# Values estimated by a neural network (not simulated directly)

- gallium(II) sulfide (0001) [P63/mmc] with a PdCoO2 (01-12) [R-3m] overlayer: ML-r2SCAN+rVV10 with HSE06 band edges (remark: this method failed a lab check) Φ_Bn 0.79 eV
- silver aluminum selenide (101) [I-42d] with a LuMg (110) [Pm-3m] overlayer: ML-r2SCAN+rVV10 with HSE06 band edges (remark: this method failed a lab check) Φ_Bn 0.39 eV
- strontium hafnate (010) [Pnma] with a niobium arsenide (001) [I41md] overlayer: ML-r2SCAN+rVV10 with HSE06 band edges (remark: this method failed a lab check) Φ_Bn 1.62 eV
- CuBSe2 (101) [I-42d] with a copper germanium telluride (010) [Imm2] overlayer: ML-r2SCAN+rVV10 with HSE06 band edges (remark: this method failed a lab check) Φ_Bn 1.77 eV
- CaMg2Bi2 (0001) [P-3m1] with a HoTl (110) [Pm-3m] overlayer: ML-r2SCAN+rVV10 with HSE06 band edges (remark: this method failed a lab check; 4f levels left out) Φ_Bn 0.56 eV
- Pm-3m CuAu3(110) on Fm-3m HfO2(110): ML-r2SCAN+rVV10 with HSE06 band edges (remark: this method failed a lab check) Φ_Bn 2.31 eV
- lanthanum copper oxysulfide (102) [P4/nmm] with a Ti3Ge (101) [I-4] overlayer: ML-r2SCAN+rVV10 with HSE06 band edges (remark: this method failed a lab check) Φ_Bn 1.11 eV
- strontium cyanamide (01-12) [R-3m] with a PtCoO2 (0001) [R-3m] overlayer, fit 2: ML-r2SCAN+rVV10 with HSE06 band edges (remark: this method failed a lab check) Φ_Bn 1.94 eV